Calculated results with some random noise added

Crystal & Symmetry & System & Method & Remark & Result \\
\hline
GaAs & - & N$_\text{As}$-Va$_\text{Ga}$ associate & approximate HSE & v_Ga can rearrange into a lower defect & binding energy (energy released on pairing) for N$_\text{As}^{0}$ + Va$_\text{Ga}^{-}$ -> (N$_\text{As}$-Va$_\text{Ga}$)$^{-}$ 0.54 eV \\
alpha-Al$_{2}$O$_{3}$ & - & C$_\text{Al}$-La$_\text{Al}$ associate & approximate HSE & - & binding energy (energy released on pairing) for neutral defects 0.97 eV \\
bixbyite In$_{2}$O$_{3}$ & - & Hf$_\text{In}$-Mg$_\text{In}$ associate & approximate HSE & - & binding energy (energy released on pairing) for Fermi level in the middle of the gap 0.65 eV \\
HfO2 & Pca21 & Sr on Hf's site next to interstitial H & approximate HSE & the host may rearrange around Sr_Hf–H_i(+2); the host may rearrange around Sr_Hf(+1) & binding energy (energy released on pairing) for Sr$_\text{Hf}^{+}$ + H$_\text{i}^{+}$ -> (Sr$_\text{Hf}$-H$_\text{i}$)$^{2+}$ 0.54 eV \\
GaN & - & O$_\text{N}$-Va$_\text{Ga}$ associate & approximate HSE & - & binding energy (energy released on pairing) for O$_\text{N}^{+}$ + Va$_\text{Ga}^{0}$ -> (O$_\text{N}$-Va$_\text{Ga}$)$^{+}$ 1.22 eV \\
2H-WSe$_{2}$ & P6$_{3}$/mmc, #194 & Va$_\text{Se}$-Va$_\text{Se}$ associate & approximate HSE & - & binding energy (energy released on pairing) for neutral defects 0.12 eV \\
baddeleyite (ZrO$_{2}$) & - & Ga$_\text{Zr}$-Ti$_\text{Zr}$ associate & approximate HSE & - & binding energy (energy released on pairing) for Ga$_\text{Zr}^{-}$ + Ti$_\text{Zr}^{2-}$ -> (Ga$_\text{Zr}$-Ti$_\text{Zr}$)$^{3-}$ 0.03 eV \\
c-BN & - & C$_\text{B}$-O$_\text{N}$ associate & approximate HSE & - & binding energy (energy released on pairing) for C$_\text{B}^{-}$ + O$_\text{N}^{0}$ -> (C$_\text{B}$-O$_\text{N}$)$^{-}$ 2.6 eV \\
InP & - & N$_\text{P}$-N$_\text{P}$ associate & approximate HSE & - & binding energy (energy released on pairing) for Fermi level in the middle of the gap -0.21 eV \\
zinc blende Si$_{0.5}$Ge$_{0.5}$ & F$\bar{4}$3m, #216 & Sb$_\text{Si}$-O$_\text{i}$ associate, an ordered alloy & approximate HSE & - & binding energy (energy released on pairing) for neutral defects -0.06 eV \\
rutile GeO$_{2}$ & P4$_{2}$/mnm, #136 & Ga$_\text{Ge}$-N$_\text{O}$ associate & approximate HSE & - & binding energy (energy released on pairing) for Fermi level at the conduction band minimum -0.72 eV \\
ZrSiO$_{4}$ & I4$_{1}$/amd, #141 & Y$_\text{Zr}$-H$_\text{i}$ associate & approximate HSE & - & binding energy (energy released on pairing) for Y$_\text{Zr}^{-}$ + H$_\text{i}^{+}$ -> (Y$_\text{Zr}$-H$_\text{i}$)$^{0}$ 0.11 eV \\
HfSiO$_{4}$ & I4$_{1}$/amd, #141 & Va$_\text{O}$-Va$_\text{O}$ associate & approximate HSE & - & binding energy (energy released on pairing) for Va$_\text{O}^{2-}$ + Va$_\text{O}^{-}$ -> (Va$_\text{O}$-Va$_\text{O}$)$^{3-}$ 0.51 eV \\
CuAu-I ordered InGaAs2 & P-4m2 & Si on In's site next to a vacancy of Ga, an ordered alloy & approximate HSE & Si_In–v_Ga can rearrange into a lower defect; v_Ga can rearrange into a lower defect & binding energy (energy released on pairing) for Si$_\text{In}^{+}$ + Va$_\text{Ga}^{3-}$ -> (Si$_\text{In}$-Va$_\text{Ga}$)$^{2-}$ 0.63 eV \\
α-quartz SiO2 & P3221 & C on Si's site next to Zr on Si's site & approximate HSE & - & binding energy (energy released on pairing) for Fermi level in the middle of the gap 0.7 eV \\
ZnGaInO$_{4}$ & P2/m, #10 & Al$_\text{Zn}$-Hf$_\text{In}$ associate, an ordered alloy & approximate HSE & - & binding energy (energy released on pairing) for Al$_\text{Zn}^{+}$ + Hf$_\text{In}^{+}$ -> (Al$_\text{Zn}$-Hf$_\text{In}$)$^{2+}$ -0.38 eV \\